Estimates from a network trained on simulations (not calculations):

Compound, Symmetry, Case, Functional, Remark, Result
TiVSiO6, P42nm, -, ML-r2SCAN+U, -, elastic shear modulus 149 GPa
Ca12Sn3PbCl32, R-3m, "neutral Ca vacancy, Ca-rich", ML-r2SCAN+rVV10, -, defect formation energy 7.12 eV
non-crystalline In2O3-SnO2-Ga2O3-ZrO2 (molar ratio 41.1:31:14:14), -, -, ML-DFT-r2SCAN, a learned potential made the glass, ε_s 15.8
amorphous HfSiO4 with a crystalline TiN overlayer, -, -, ML-DFT-r2SCAN, a learned potential made the glass, rigid work of separation 1.07 J m-2
Zn7Si11C4N14, Pmc21, -, "an ML model of a calculation of effective masses (r2SCAN on HSE06's structure, without spin-orbit coupling)", -, average hole effective mass 1.23 mₑ
Cu6TaVTe8, P-42m, -, ML-r2SCAN+rVV10, -, hole mass 0.53 mₑ
Cu2Ge, I4/mmm, (101) facet, ML-RPBE, -, adsorption energy of atomic hydrogen at the GGA-RPBE level 0.14 eV
R-3m Cs2O(0001) on Pm-3m SrTiO3(100), -, -, ML-r2SCAN+rVV10 with HSE06 band edges, -, valence-band offset (Cs2O minus SrTiO3) 2.68 eV